Q: What does ML-r2SCAN give for MoNb4Zr (space group C2/m)?
A: The reflection dip wavelength λ_dip is 461 nm.

Q: What does ML-r2SCAN give for Co14Mn4V (space group P-1)?
A: The reflection dip wavelength λ_dip is 499 nm.

Q: What does ML-r2SCAN give for PdSb4Si3Sr2 (space group P-4m2)?
A: The reflection dip wavelength λ_dip is 524 nm.

Task: estimate the ML-r2SCAN result for Ba2O6RhSc (space group Fm-3m).
Answer: reflection dip wavelength λ_dip 462 nm

Q: What does ML-r2SCAN+rVV10 give for Ba14MoPdPt5 (space group R3m)?
A: The reflection dip wavelength λ_dip is 437 nm.

Q: What does ML-r2SCAN give for Hf4Sc6VO13 (space group R-3m)?
A: The reflection dip wavelength λ_dip is 459 nm.

Q: What does ML-r2SCAN give for Ba2BiPd6 (space group C2/m)?
A: The reflection dip wavelength λ_dip is 488 nm.

Q: What does ML-r2SCAN give for HfY2 (space group R3m)?
A: The reflection dip wavelength λ_dip is 658 nm.

Task: estimate the ML-r2SCAN result for Cu4In4ScY2 (space group Immm).
Answer: reflection dip wavelength λ_dip 449 nm

Task: estimate the ML-r2SCAN result for Ge3MnNi4Y2 (space group P-4m2).
Answer: reflection dip wavelength λ_dip 459 nm

Task: estimate the ML-r2SCAN+rVV10 result for AgBa2In (space group P-1).
Answer: reflection dip wavelength λ_dip 438 nm

Q: What does ML-r2SCAN give for AuGaZn3 (space group P2_1/m)?
A: The reflection dip wavelength λ_dip is 589 nm.